We used a machine-learned model to estimate what the named method would give for every value below; these are not calculations or measurements. Some random noise has been added.

For a defect pair of N-site C and N-site S in hexagonal BN, the pairing energy (neutral pair from neutral constituents, isolated defects minus complex) at the estimated HSE level of theory is 4.3 eV.
Result for In(101) on Al-terminated LiAlO2(101) with 1.1e15 H atoms per square centimetre where the two meet (remark: not checked against measurements), estimated r²SCAN level, film-substrate work of separation (including relaxation, with the impurity remaining on the surface where it is more stable): 0.0 J/m².
Within the estimated HSE approximation, the interstitial detachment energy (cost of moving the added interstitial far from the cluster, all species neutral) for the Na_i defect attached to a monovacancy with three Mg substituted in its first shell in α-germanium takes the value 1.7 eV.
The estimated HSE value of the binding energy (positive if they attract) (between neutral defects) for an interstitial Ta atom complexed with an interstitial Cr atom in o-hafnium oxide (Pca2₁) is 1.2 eV.
Question: For H on Ge's site next to Mn on Ge's site in diamond-cubic Ge (Fd-3m), what is the association energy (neutral defects, energy cost of separating the pair) in estimated HSE? Answer: 1.0 eV.
In the case of the N_Si substitutional defect at the boundary between SiGe(100) and a film of Al (remark: an idealized interface), the energy of segregation (dopant at the optimal interface site minus dopant in the semiconductor) from estimated r²SCAN is about -1.0 eV.
The work of adhesion (energy per area to part the interface into relaxed surfaces, leaving the impurity where the energy is lower) that estimated r²SCAN assigns to the Rh(111)-on-PtCoO2(01-12) interface carrying a sheet density of 1.3e15 B atoms per cm² (remark: not checked against measurements) is about 2.1 J/m².
Estimated r²SCAN predicts the bulk-to-interface segregation energy for one Ag atom in an interstitial position at an interface site in the MoNi3 (relaxed from COD 1522820)/Si(110) stack (remark: an idealized interface) to be -1.74 eV.
For a substitutional Al atom at an interface site in the NiGa (CsCl type)/SiGe(110) stack (remark: an idealized interface), the interface segregation energy at the estimated r²SCAN level of theory is -1.15 eV.
Going by estimated HSE, the binding energy for neutral pair from neutral constituents (> 0 is attractive) for the Ba(In)-Cd(In) associate in ZB InP should be about 0.52 eV.
Estimated r²SCAN predicts the interfacial dopant segregation energy for a single Zr interstitial at the boundary between Si(100) and a film of amorphous ScTaO4 (remark: an idealized interface; a learned potential made the glass) to be -0.63 eV.
Modelling Zr3Si2 on Ge(111) with the Ag_i defect at the interface (remark: an idealized interface) with estimated r²SCAN, one finds that the segregation energy (dopant energy at the best interface site minus that inside the semiconductor) is -2.6 eV.
We consider a single Pt interstitial at the interface between NiP3 and Si(110) (remark: an idealized interface), for which the estimated r²SCAN interfacial segregation energy is -1.3 eV.
